| Formula | Symmetry | Method | Remark | Result |
|---|---|---|---|---|
| lanthanum zirconium sulfide (La2ZrS5) | Pnma | ML-r2SCANh | - | static dielectric constant 20.1 |
| Ti3Ca on amorphous HfO2 | - | ML-DFT-r2SCAN | a learned potential made the glass; this method failed a lab check | effective work function 3.25 eV |
| manganese cobalt arsenide (MnCo2As2) | R3m | ML-r2SCAN+rVV10 | - | shear modulus 56 GPa |
| Ca in Al at 650 K | - | ML-DFT-r2SCAN | - | free energy of segregation to grain boundaries -1.08 eV |